Neural-network predictions for known or invented materials (not simulated directly):

At the ML-r²SCAN level, Co2Ag2SbRu3Au4 (space group P-62m) shows a plasma frequency of 3.71 eV.
At the ML-r²SCAN+rVV10 level, the TiSi-terminated Mn5Si3-type Ti5Si3(0001)–Re(0001) interface (remark: this method failed a lab check) shows a work of separation of 4.40 J/m².